Rough figures, taken from calculations and perturbed at random

Within approximate HSE06, Hf-site Ta next to H at an interstitial site in o-hafnium dioxide in Pca2₁ (remark: some electrons of Ta_Hf–H_i(-5) may be the host's own; some electrons of Ta_Hf(-4) may be the host's own) is found to have a binding energy ((Ta_Hf-Hᵢ) (q = -5) formed from Ta_Hf (q = -4) + Hᵢ (q = -1), isolated defects minus complex) of 0.32 eV.
Al-site Be next to Al-site Sc in 2H-aluminium nitride was studied in approximate HSE06, where its binding energy ((Be_Al-Sc_Al) (q = +1) formed from Be_Al (q = 0) + Sc_Al (q = 0) + h⁺, isolated defects minus complex) equals 0.18 eV.
Ga-site Al next to O-site S in β-gallia was studied in approximate HSE06, where its binding energy (neutral pair from neutral constituents, isolated defects minus complex) equals 0.39 eV.